glassy Al0.16P0.04Se0.8 by ML-r2SCAN+rVV10 (remark: a learned potential made the glass) -> formation energy per atom -0.2 eV per atom
Hf3In4C6 (space group R-3m), (0001) surface by ML-r²SCAN -> ΔE_ads(CH3) at the r²SCAN level 0.8 eV
Hg dissolved in Ni at 650 K by ML-r²SCAN -> GB segregation free energy -0.8 eV
Ag(001)/NbB(111) by ML-r2SCAN+rVV10 (remark: this method failed a lab check) -> ideal work of separation 2.5 J/m2
K2Hf(BO3)2 (space group #166) by ML-HSE -> estimated electronic band gap 5.8 eV
Ag8Bi4O17 (space group Cm) by ML-r²SCAN -> electron band mass 2.6 m₀
glassy silicon lanthanum tantalum oxynitride (La/(Si+La+Ta) = 0.42, Ta/(Si+La+Ta) = 0.14, N/(N+O) = 0.29) by ML-r²SCAN (remark: a learned potential made the glass) -> formation energy per atom -2.7 eV per atom
Cu2GeS3(010) (Cc)/ThOTe(001) (P4/nmm) heterojunction by ML-r2SCAN+rVV10 with HSE06 band edges -> VBM of Cu2GeS3 relative to ThOTe -0.1 eV
tin (space group #141), Se at infinite dilution by ML-r²SCAN -> dissolution energy from the elemental solute -0.2 eV
glassy Ca0.5Nb0.42Sr0.08O1.63 by ML-r2SCAN+rVV10 (remark: a learned potential made the glass) -> elastic modulus 71 GPa
In0.4375Ga0.5625As0.0625P0.9375/Al0.0625Ga0.9375As heterojunction on GaAs(001) by ML-HSE06+SOC (remark: this method failed a lab check) -> VBM of In0.4375Ga0.5625As0.0625P0.9375 relative to Al0.0625Ga0.9375As -0.4 eV
SrLaMg4Al3Pd2 (space group #127) by ML-r²SCAN -> unscreened plasma frequency 3.6 eV